Machine-learning estimates, not calculations

When Ca at a C site paired with interstitial C in 4H-SiC is calculated with ML-HSE06, the charge-conserving binding energy for Ca_C(-2) + C_i(0) → Ca_C–C_i(-2) is 1.43 eV.
We ran ML-estimated HSE06 on a single Hf atom replacing Ge paired with a single In atom replacing Ge at nearest-neighbour distance in quartz-type GeO2 and found that its neutral binding energy is 0.3 eV.
When a single Be atom replacing Si immediately neighbouring the B-on-Si substitution in alpha-quartz SiO2 (P3221) is calculated with estimated HSE06, the binding energy (positive if they attract) (B_Si(-1) + Be_Si(-2) → B_Si–Be_Si(-3)) is -2.03 eV.
When Be on C's site next to interstitial Mn in diamond is calculated with ML-predicted HSE06, the equilibrium binding energy at the conduction band's bottom is 2.17 eV.
When Ta on B's site next to interstitial N in cubic BN is calculated with estimated HSE06, the binding energy for Ta_B(+2) + N_i(-1) → Ta_B–N_i(+1) is 3.62 eV.
When B in place of one Be atom next to C at an O site in wurtzite BeO is calculated with ML-predicted HSE06, the binding energy (Fermi level at the conduction band's bottom) is -2.19 eV.
When a missing In atom beside Na on the In site in crystalline InGaZnO4, with Ga and Zn ordered in rows is calculated with ML-predicted HSE06, the energy lowering upon pairing, Na_In(-1) + v_In(0) → Na_In–v_In(-1) is 1.02 eV.
We ran ML-predicted HSE06 on W on Al's site next to interstitial H in theta-Al2O3 and found that its binding energy for all-neutral constituents is 2.89 eV.
When substitutional Al on the Si sublattice next to Cu replacing a Hf atom in hafnon (HfSiO4) is calculated with ML-HSE06, the fixed-charge binding energy for Al_Si(0) + Cu_Hf(+1) → Al_Si–Cu_Hf(+1) is 0.8 eV.
We ran ML-estimated HSE06 on the Cu_Hf-Ni_i pair in polar orthorhombic HfO2 and found that its fixed-charge binding energy (q = 0) is 1.99 eV.
We ran ML-HSE06 on the Sr_Al substitutional defect in the first coordination shell of the V_Al defect in 2H-AlN and found that its binding energy evaluated at the conduction band's bottom is -0.54 eV.
When an arsenic atom occupying a nitrogen site next to silicon in place of one nitrogen atom in β-Si3N4 is calculated with surrogate HSE06, the defect-pair binding energy for As_N(+2) + Si_N(+1) → As_N–Si_N(+3) is 0.67 eV.